Machine-learning estimates, not calculations

Ba on Zr's site next to a vacancy of O in HfZrO4 (space group Pc) (an ordered alloy) was studied in ML-HSE06 (remark: shallow levels aren't counted), where its (2−/4−) defect level above the top of the valence band equals 5.37 eV.

Within surrogate HSE06, Mg on Si's site next to interstitial Cu in diamond cubic Si (space group Fd-3m) (remark: shallow levels aren't counted) is found to have an acceptor ionization energy (0/−) of 0.42 eV.

Within ML-HSE06, Ru on Ge's site next to interstitial C in diamond-cubic Ge (space group Fd-3m) (remark: shallow levels aren't counted) is found to have an acceptor ionization energy (0/−) of 0.75 eV.

Within estimated HSE06, C on Cu's site next to N on O's site in Cu2O (space group Pn-3m) (remark: shallow levels aren't counted) is found to have a (+/0) defect level above the top of the valence band of 0.09 eV.

Lu on Al's site next to a vacancy of N in wurtzite AlN (space group P63mc) was studied in ML-estimated HSE06 (remark: shallow levels aren't counted), where its (+/0) defect level above the top of the valence band equals 3.69 eV.

The (V_B + Mo_B) complex in hexagonal BN was studied in surrogate HSE06 (remark: shallow levels aren't counted), where its (2+/+) defect level above the top of the valence band equals 0.94 eV.

Within ML-predicted HSE06, the (H_i + Mg_Ge) complex in quartz-type GeO2 (remark: shallow levels aren't counted) is found to have an acceptor ionization energy (0/−) of 2.19 eV.

The (Mg_Si + As_O) complex in low quartz (O2Si) was studied in surrogate HSE06 (remark: shallow levels aren't counted), where its (2−/3−) defect level above the top of the valence band equals 6.12 eV.

Within estimated HSE06, the (Mg_Ga + Ba_In) complex in monoclinic GaInO4Zn (space group P2/m, No. 10) (alloy with ordered site occupancy) (remark: shallow levels aren't counted) is found to have a (+/0) defect level above the top of the valence band of 0.24 eV.

Within surrogate HSE06, the (Li_Hf + C_O) complex in ferroelectric orthorhombic HfO2 (remark: shallow levels aren't counted) is found to have a (3+/+) defect level above the top of the valence band of 2.77 eV.

Within ML-predicted HSE06, the (Be_i + V_Ga) complex in beta-Ga2O3 (space group C2/m, No. 12) (remark: shallow levels aren't counted) is found to have a (2+/+) defect level above the top of the valence band of 0.77 eV.

The (Ti_Al + Li_Al) complex in sapphire (Al2O3) was studied in ML-predicted HSE06 (remark: shallow levels aren't counted), where its (−/2−) defect level above the top of the valence band equals 5.17 eV.

The (Ga_C + As_C) complex in diamond (C) was studied in ML-estimated HSE06 (remark: shallow levels aren't counted), where its (+/0) defect level above the top of the valence band equals 0.93 eV.

Within surrogate HSE06, the (N_i + Ag_In) complex in bixbyite In2O3 (space group Ia-3, No. 206) (remark: shallow levels aren't counted) is found to have an acceptor ionization energy (0/−) of 2.21 eV.

Be on Zr's site next to W on Zr's site in monoclinic ZrO2 (space group P21/c) was studied in ML-HSE06 (remark: shallow levels aren't counted), where its (2+/0) defect level above the top of the valence band equals 1.03 eV.

Within surrogate HSE06, the (Sc_Al + Mn_Al) complex in zinc-blende AlAs (remark: shallow levels aren't counted) is found to have an acceptor ionization energy (0/−) of 0.93 eV.

Within ML-predicted HSE06, the (Zn_Ga + Ta_Ga) complex in zinc-blende AsGa (space group F-43m, No. 216) (remark: shallow levels aren't counted) is found to have an acceptor ionization energy (0/−) of 1.22 eV.

Within ML-estimated HSE06, the (H_i + Cu_Si) complex in tetragonal HfO4Si (space group I41/amd, No. 141) (remark: shallow levels aren't counted) is found to have a (+/0) defect level above the top of the valence band of 1.01 eV.

Interstitial H next to interstitial Mn in wurtzite ZnO (space group P63mc) was studied in estimated HSE06 (remark: shallow levels aren't counted), where its (3+/2+) defect level above the top of the valence band equals 0.99 eV.

Within ML-estimated HSE06, the (Ta_Ti + P_Ti) complex in anatase O2Ti (remark: shallow levels aren't counted) is found to have a (2+/0) defect level above the top of the valence band of 3.56 eV.

Within ML-estimated HSE06, the (V_Zr + La_Zr) complex in tetragonal O4SiZr (space group I41/amd, No. 141) (remark: shallow levels aren't counted) is found to have a (3−/5−) defect level above the top of the valence band of 2.48 eV.

Within estimated HSE06, the (Ti_La + Sn_La) complex in A-type La2O3 (remark: shallow levels aren't counted) is found to have a (−/2−) defect level above the top of the valence band of 4.55 eV.

Within ML-predicted HSE06, B on Si's site next to interstitial K in Si2N2O (space group Cmc21) (remark: shallow levels aren't counted) is found to have a (0/2−) defect level above the top of the valence band of 6.09 eV.

Within surrogate HSE06, the (Te_C + N_C) complex in 4H-CSi (space group P63mc, No. 186) (remark: shallow levels aren't counted) is found to have a (+/0) defect level above the top of the valence band of 3.01 eV.